Machine-learning estimates, not calculations

Within estimated DFT-HSE06, the V_Hf-N_i associate in monoclinic HfO2 (#14) (remark: shallow levels aren't counted) is found to have a (5−/7−) CTL above the VBM of 4.33 eV.
Palladium on the carbon site neighboring vanadium in an interstitial position in 4H-SiC (#186) was studied in ML-DFT-HSE06, where its association energy for Pd_C[1−] + vanadium_i[1+] -> (Pd_C–vanadium_i)[0] (isolated defects minus complex) equals 2.21 eV.